## monoclinic Ca$_3$La(CN$_2$)$_2$F$_5$ (Cm), $\mathrm{F_{i}}$ diffusion, ion charge: -1, path: the easiest
ML-r2SCAN on a learned potential's paths results
migration barrier: 0.35 eV

## bcc Cr, dilute-limit Ru incorporation
ML-r2SCAN results
heat of solution from its element: 0.41 eV

## rhombohedral Fe$_2$NbSbO$_6$ (R$\bar{3}$)
ML-r2SCAN+rVV10 results
predicted band gap: 0.31 eV

## Pd(001) on Ti-terminated CaTiO$_3$(010) (orthorhombic perovskite type)
ML-r2SCAN+rVV10 with HSE06 band edges results
electron barrier: 1.00 eV